Learned estimates of DFT results for known or invented materials (not first-principles results).

We ran ML-HSE06 on sulfur replacing antimony (S_Sb) in BaSb₂B₂O₇ (R32, rhombohedral) (remark: further charges may be stable) and found that its acceptor ionization energy (0/-) is 2.8 eV.

We ran ML-r2SCAN+rVV10 with HSE06 band edges on a selenium vacancy (V_Se) in Ag₃NbSe₂O₂ (Cmm2, orthorhombic) (remark: further charges may be stable) and found that its acceptor ionization energy (0/-) is 1.8 eV.

We ran ML-HSE06 on hydrogen in an interstitial position (Hᵢ) in tungsten(IV) sulfide (P6₃/mmc, hexagonal) (remark: further charges may be stable) and found that its acceptor ionization energy (0/-) is 1.4 eV.

When Zr on Zn's site in ZnSiAs2 (I-42d) is calculated with ML-r2SCAN with HSE06 band edges (remark: further charges may be stable), the acceptor ionization energy (0/-) is 1.6 eV.

When zirconium replacing gallium (Zr_Ga) in Ag₂Ga₂TeSe₃ (C2, monoclinic) is calculated with ML-DD-RSH-CAM (remark: further charges may be stable), the acceptor ionization energy (0/-) is 1.9 eV.

We ran ML-DD-RSH-CAM on Sb on Te's site in Cu2InAlTe4 (I-4) (remark: further charges may be stable) and found that its acceptor ionization energy (0/-) is 0.4 eV.

We ran ML-HSE06 on carbon replacing nitrogen (C_N) in layered hexagonal MgMoN₂ (remark: further charges may be stable) and found that its acceptor ionization energy (0/-) is 0.0 eV.

When a chlorine vacancy (V_Cl) in AgClF₄ (I4/mcm, tetragonal) is calculated with ML-r2SCAN with HSE06 band edges (remark: further charges may be stable), the acceptor ionization energy (0/-) is 1.8 eV.

When Mo on V's site in Ca2BiVO6 (Cmc21) is calculated with ML-r2SCAN with HSE06 band edges (remark: further charges may be stable), the acceptor ionization energy (0/-) is 3.7 eV.

We ran ML-HSE06 on interstitial As in CdZnAs4 (P21/c) (remark: further charges may be stable) and found that its acceptor ionization energy (0/-) is 0.7 eV.

We ran ML-r2SCAN with HSE06 band edges on N on Sn's site in BeSnP2 (I-42d) (remark: further charges may be stable) and found that its acceptor ionization energy (0/-) is 0.9 eV.

When nitrogen replacing oxygen (N_O) in BaPdTeO₆ (P312, trigonal) is calculated with ML-DD-RSH-CAM (remark: further charges may be stable), the acceptor ionization energy (0/-) is 3.6 eV.